monoclinic AlTlBr4 in #13
functional: ML-r2SCAN+rVV10
remark: without LO-TO splitting
highest-frequency Γ mode without LO–TO splitting: 416 cm⁻¹

Si0.72Ca0.16Al0.12O1.229N0.367 glass
functional: ML-r2SCAN+rVV10
remark: a learned potential made the glass
E_form: -2.59 eV per atom

InxGa1−xAs (x = 0.4375)–GaAs1−xPx (x = 0.3125) heterointerface on MgS0.5625Se0.4375(001)
functional: ML-HSE06+SOC
remark: this method failed a lab check
valence band offset (In0.4375Ga0.5625As relative to GaAs0.6875P0.3125): 0.08 eV

orthorhombic HfCd2O4 in #62
functional: ML-r²SCAN
remark: without LO-TO splitting
highest-frequency Γ mode without LO–TO splitting: 733 cm⁻¹

monoclinic Bi2SrPd in #12, (20-1) surface plane
functional: ML-r²SCAN
work function φ: 3.51 eV

ZrRu2/InGaAs2 (110) contact
functional: ML-r²SCAN
interface energy per unit area: 0.40 J/m2

ML PdS2 supported on As (01-12)
functional: ML-r2SCAN+rVV10
unrelaxed separation energy per unit area: 0.34 J/m2

Mg(H2PO2)2 in Pmma
functional: ML-r2SCAN+rVV10
predicted band gap: 5.74 eV

R-3m Ba3As2O8(01-12) on P4mm CaTiO3(110), fit 2
functional: ML-r2SCAN+rVV10 with HSE06 band edges
valence band offset (Ba3As2O8 relative to CaTiO3): -0.65 eV

amorphous Si77K23 oxynitride with 33% N
functional: ML-r²SCAN
remark: a learned potential made the glass
ε(0): 6.43

CeHf2N4 in Cmcm, neutral N vacancy, N-rich
functional: ML-r2SCAN+rVV10
defect formation energy: 1.57 eV

monoclinic Ag3In8Ca9Br32 in #12
functional: ML-r2SCAN+rVV10
predicted band gap: 0.00 eV